At the ML-DFT-r2SCAN level, Cu$_{2}$PtTeO$_{7}$ (Ama2) (at a temperature of 300 K) shows a constant-volume volumetric heat capacity ρc_v of 2.74 MJ/(m³ K).

According to ML-DFT-r2SCAN, SrCrSe$_{4}$ (P$\bar{4}$) (at a temperature of 300 K) has a constant-volume volumetric heat capacity ρc_v of 1.50 MJ/(m³ K).

According to ML-DFT-r2SCAN, CaTiN$_{2}$ (I4$_{1}$/amd) (at a temperature of 300 K) has a constant-volume volumetric heat capacity ρc_v of 2.71 MJ/(m³ K).

According to ML-r²SCAN+rVV10, Ba$_{2}$Mn$_{3}$Zn$_{6}$Te$_{6}$S$_{5}$ (P1) (at a temperature of 300 K) has a constant-volume volumetric heat capacity ρc_v of 1.47 MJ/(m³ K).